Rough figures, taken from calculations and perturbed at random.

Approximate r²SCAN solute-vacancy binding energy (positive = attractive) for diffusion of platinum-site indium via platinum vacancies in Pt: about 0.0 eV.
For the P-doped a-Co$_{0.50}$Si$_{0.50}$/Si contact (sample 2, dopant on Si site 1 in the film, coordination 1 Co + 4 Si), the approximate HSE06 (Ansatz, unrelaxed, k points: 2) bulk-to-site segregation energy is about -0.60 eV.
[approximate PBE0] The association energy ((S$_{\mathrm{N}}$-Vac$_{\mathrm{N}}$)$^{+3}$ formed from S$_{\mathrm{N}}^{+1}$ + Vac$_{\mathrm{N}}^{+2}$, positive = bound) for nitrogen-site sulfur adjacent to a nitrogen vacancy defect in AlN is -1.0 eV.
Checked the approximate r2SCAN+rVV10 with HSE06 band edges E$_c$ − E$_F$ at the interface for TiSi (001)/Bi$_2$GeTe$_4$ (0001) (remark: this method failed a lab check: a barrier's change between two metals on one substrate) and got about -0.77 eV.
In the case of interstitial vanadium diffusion in rhombohedral LaAlO$_3$ (R$\bar{3}$c, +2 charge state, unpaired electrons: 3), the migration barrier along [1 2 $\bar{1}$] from approximate r²SCAN is 1.0 eV.
For reference, the approximate HSE (0/−2) level relative to the valence band maximum for lanthanum-site germanium adjacent to lanthanum-site silicon in hexagonal La$_2$O$_3$ (P$\bar{3}$m1) is 4.63 eV.
With the approximate HSE06 with spin–orbit coupling functional, the hole barrier from Si$_{0.03125}$Ge$_{0.96875}$ into Si$_{0.96875}$Sn$_{0.03125}$ for a Si$_{0.03125}$Ge$_{0.96875}$/Si$_{0.96875}$Sn$_{0.03125}$ heterostructure (substrate: Si$_{0.25}$Ge$_{0.75}$(001)) works out to 0.6 eV.
Next is a BaZrO$_3$/PbHfO$_3$ heterostructure (substrate: PbHfO$_3$(001)) (remark: this method failed a lab check: barrier for electrons), where approximate dielectric-dependent hybrid with spin–orbit coupling puts the electron barrier from BaZrO$_3$ into PbHfO$_3$ at -0.85 eV.
Applied to a carbon interstitial adjacent to a hydrogen interstitial in Si, approximate HSE gives the association energy ((C$_{\mathrm{i}}$-H$_{\mathrm{i}}$)$^{-1}$ formed from C$_{\mathrm{i}}^{0}$ + H$_{\mathrm{i}}^{-1}$, positive = bound) as about 2.62 eV.
In this work, the association energy ((S$_{\mathrm{N}}$-Si$_{\mathrm{Al}}$)$^{+2}$ formed from S$_{\mathrm{N}}^{+1}$ + Si$_{\mathrm{Al}}^{+1}$, positive = bound) for S on N's site next to Si on Al's site in wurtzite AlN (P63mc) at the approximate HSE level is about -0.98 eV.
With approximate r²SCAN, the 3D migration energy E$_m$ (upper bound) for Pd migration by the interstitial mechanism in BeO (P63mc, wurtzite, charge 0) is 1.21 eV.
With exchange and correlation described by approximate r2SCAN (VASP, relaxed), the change in n-type Schottky barrier height for the S-for-Si substitution at plane 2, site 4 (4-fold coordinated by Si) in a-Ti$_{0.33}$Si$_{0.67}$-on-Si contact sample 4 is about -0.7 eV.
Approximate HSE | Ga on Al's site next to N on O's site in θ-Al2O3 (C2/m) | (+1/0) level relative to the valence band maximum | 1.34 eV
Note on diffusion of niobium-site molybdenum via niobium vacancies in Nb: solute-vacancy binding energy (positive = attractive) with approximate r²SCAN is about 0.1 eV.
Based on approximate HSE06 (Ansatz, unrelaxed), the bulk-to-site segregation energy for Ga for Si in plane 2 (site 2, with 2 Ge and 2 Si as neighbours) at a contact of amorphous Ni0.50(Si,Ge)0.50 on Si0.5Ge0.5, sample 1 is estimated at -0.48 eV.
Density functional theory with approximate r2SCAN+rVV10 with HSE06 band edges puts the electron barrier from HfSe$_2$ into HfSe$_3$ for HfSe$_3$/HfSe$_2$ bilayer at 0.15 eV.
